Estimated by a model fitted to DFT

## Si2N2O (space group Cmc21), nearest-neighbor pair of a V_N vacancy and substitutional Sc on the Si sublattice
surrogate HSE06 results
Fermi-level-dependent binding energy at mid-gap: 1.91 eV

## monoclinic HfO2 (space group P21/c), V_O-K_i complex
surrogate HSE06 results
binding energy of the 0 complex: 1.16 eV

## zinc-blende GaAs, F atom occupying an As site paired with an extra, interstitial H atom
ML-estimated HSE06 results
remark: shallow levels aren't counted
thermodynamic charge transition level (+1/-1) from the valence band: 1.13 eV

## HfZrO4 (space group Pc), Ge on the Zr sublattice paired with Ge at a site normally held by Zr at nearest-neighbour distance, an ordered alloy
ML-HSE06 results
fixed-charge binding energy for Ge_Zr(0) + Ge_Zr(+1) → Ge_Zr–Ge_Zr(+1): 0.46 eV

## β-Ga2O3, Al occupying one Ga site paired with the Cu_i defect at nearest-neighbour distance
ML-HSE06 results
binding energy for all-neutral constituents: 0.04 eV

## zinc-blende SiGe (space group F-43m), nearest-neighbour configuration of Au substituting for Si and a single B atom replacing Ge, an ordered alloy
estimated HSE06 results
association energy for Au_Si(-1) + B_Ge(-1) → Au_Si–B_Ge(-2): -0.31 eV

## α-quartz SiO2, O replacing a Si atom beside substitutional Mg on the Si sublattice
ML-predicted HSE06 results
pair binding energy (Mg_Si(-1) + O_Si(0) → Mg_Si–O_Si(-1)): 2.53 eV

## silicon, nearest-neighbour configuration of a single Sn atom replacing Si and one Ag atom in place of a host Si atom
estimated HSE06 results
association energy for Ag_Si(-1) + Sn_Si(0) → Ag_Si–Sn_Si(-1): 0.31 eV